Estimates, from a fitted model

ML-estimated static dielectric constant ε_s
Pb0.19Sn0.81Te 275
BaBe0.0089Fe0.8811F4 11.1
PrInB2O6 11.7
Na0.3Rb0.7F 6.5
Sr2FeSi2O7 8.7
LuScO3 24.1
Cl9MnNa7 5.7
La0.8Nd0.2N0.94 79
BaSn0.41Ti0.59O3 41.6
K2GeW3O12 15.4
NbZrCeO6 30.4
Co3Sr4F10 9.9
KFeBr3 7.3
Ca4YGa3O10 12.1
Er2O2C0.7Sn0.3N2 12.6
MgBa3O4 20.8
VSiO4 9.7
V2KO5 9.3
CdRuS3 17.5
Lu2B4O9 9.1
Ga3LaCa4O10 13.9
Ca3CuMoO6 15.5
Sr11CaSc3Ta3O24 21.4
SmKAs2O7 9.7
S8PtBi4 54
Mn0.588In0.9588Fe1.4382O4 15.2
AlCdYO4 (R-3m) 12.6
DyAgC2O6 10.3
H7TeIO10 (P-1) 6.7
Li1.2K1.8SbB0.059O4.089 (P2/c) 9.4
Na2S4O13 (P21) 4.93